Wherever a method is named below, the value is a machine-learned estimate of what it would give, not a calculation or measurement. Some random noise has been added.

For reference, the ML-HSE06 complex binding energy for neutral defects (positive means attraction) for Cr on Si's site next to interstitial Li in diamond cubic Si (Fd-3m) is 1.4 eV.
If you need the binding energy (positive if they attract) (between neutral defects) for the complex formed by O incorporated on the Ge sublattice and As incorporated on the Ge sublattice (OGe–AsGe) in zinc-blende Si0.5Ge0.5 (long-range-ordered alloy), ML-HSE06 gives 0.8 eV.
The ML-HSE06 result for the cluster binding energy (isolated neutral vacancy and dopants minus the neutral cluster) of a vacancy whose nearest neighbours include two P and two Mg in diamond cubic Si (Fd-3m) is about 6.9 eV.
The ML-HSE06 functional places the interstitial trapping energy (energy before capture minus energy after, neutral charge states throughout) for the defect in diamond-cubic Ge (Fd3̄m, No. 227) made by adding C at an interstitial site to a complex of one vacancy and three Sn on adjoining lattice sites at 4.2 eV.
Note that the ML-HSE06 interstitial detachment energy (cost of moving the added interstitial far from the cluster, all species neutral) for Pd at an interstitial site held at the dopant-decorated vacancy Be4V in α-Ge is 2.3 eV.
Q: What is the ML-HSE06 complex binding energy for neutral pair from neutral constituents (positive = bound) for interstitial Cr next to interstitial H in zinc-blende SiGe (F-43m, an ordered alloy)? A: about 1.6 eV.
